Compound, Space group, Case, Method, Remark, Result
PtSn on gallium nitride (000-1), -, -, ML-r²SCAN with HSE06 band edges, this method failed a lab check, Schottky barrier to the conduction band 1.6 eV
AlZn3(CO3)4, "Pm, #6", -, ML-r2SCAN meta-GGA, -, bulk modulus K 124 GPa
YLF(112) (scheelite type) with a ruthenium aluminide (110) overlayer, -, -, ML-r²SCAN+rVV10 with HSE06 band edges, -, Schottky barrier to the conduction band 4.0 eV
Li4ON2 (0 0 1), "Immm, #71", -, ML-r2SCAN meta-GGA, -, γ_surf 0.5 J/m²
InAs1−xPx (x = 0.6875)/InxAl1−xP (x = 0.1875) heterojunction grown on InP(001), -, -, ML-HSE06 + SOC, this method failed a lab check, ΔEv (InAs0.3125P0.6875 relative to In0.1875Al0.8125P) 0.3 eV
YNbN2, "I41/amd, #141", -, ML-DFT-LDA, -, shear modulus μ 152 GPa
Ge, Fm-3m, dilute Ag solute, ML-r2SCAN meta-GGA, -, heat of solution with respect to the pure elemental solute 1.1 eV
Sr6Fe2Ni19Ge2B3, "Imm2, #44", -, ML-PBEsol + SOC, -, intrinsic resistivity at 300 K 64 micro-ohm cm